# Properties predicted by machine learning for possibly hypothetical materials (not simulated directly)

Within ML-r²SCAN+rVV10 with HSE06 band edges, P4/nmm BiOBr(001) on F-43m CdTe(110) is found to have a VBO (film − the substrate) of -2.40 eV. InSe (0001) [P-6m2] on top of orthorhombic CaMnO3 (001) was studied in ML-r²SCAN+rVV10 with HSE06 band edges, where its VBO (film − the substrate) equals 1.54 eV. Within ML-r²SCAN+rVV10 with HSE06 band edges, orthorhombic Cu2ZnSiS4 (010) on top of cubic C (110) is found to have a VBO (film − the substrate) of 0.37 eV. cubic KBr (100) on top of trigonal PtS2 (0001) was studied in ML-r²SCAN+rVV10 with HSE06 band edges, where its VBO (film − the substrate) equals -0.88 eV. cubic MgAl2O4 (110) on top of monoclinic GdTaO4 (010) was studied in ML-r²SCAN+rVV10 with HSE06 band edges (remark: 4f levels left out), where its VBO (film − the substrate) equals 0.31 eV. Within ML-r²SCAN+rVV10 with HSE06 band edges, monoclinic V2O5 (001) on top of orthorhombic InS (101) is found to have a VBO (film − the substrate) of -2.34 eV. Within ML-r²SCAN+rVV10 with HSE06 band edges, Pbcm CaNb2O4(100) on Cmc21 Ca3Ti2O7(100) is found to have a VBO (film − the substrate) of 3.23 eV. cubic Ge (110) on top of tetragonal BaHI (001) was studied in ML-r²SCAN+rVV10 with HSE06 band edges, where its VBO (film − the substrate) equals 1.62 eV. Within ML-r²SCAN+rVV10 with HSE06 band edges, orthorhombic SiS2 (100) on top of tetragonal Ga2Te5 (100) is found to have a VBO (film − the substrate) of -0.96 eV. Within ML-r²SCAN+rVV10 with HSE06 band edges, hexagonal LaSeF (10-10) on top of cubic Cu3TaSe4 (100) is found to have a VBO (film − the substrate) of -0.12 eV. orthorhombic CaSnO3 (010) on top of tetragonal Cs2HgO2 (110) was studied in ML-r²SCAN+rVV10 with HSE06 band edges, where its VBO (film − the substrate) equals -0.16 eV. Within ML-r²SCAN+rVV10 with HSE06 band edges, orthorhombic GdAlO3 (100) on top of orthorhombic Ca3VN3 (100) (remark: 4f levels left out) is found to have a VBO (film − the substrate) of -3.86 eV. Within ML-r²SCAN+rVV10 with HSE06 band edges, R-3 CaPtF6(01-12) on P4/nmm PrSF(001) (remark: 4f levels left out) is found to have a VBO (film − the substrate) of -2.25 eV. cubic RbCl (110) on top of tetragonal BaAl2Te4 (100) was studied in ML-r²SCAN+rVV10 with HSE06 band edges, where its VBO (film − the substrate) equals -2.37 eV. Within ML-r²SCAN+rVV10 with HSE06 band edges, tetragonal Si3Ge (112) [diamond structure (110)] on top of tetragonal BaS3 (101) is found to have a VBO (film − the substrate) of 1.07 eV. Within ML-r²SCAN+rVV10 with HSE06 band edges, tetragonal AgYTe2 (101) on top of hexagonal MoTe2 (0001) is found to have a VBO (film − the substrate) of -0.13 eV.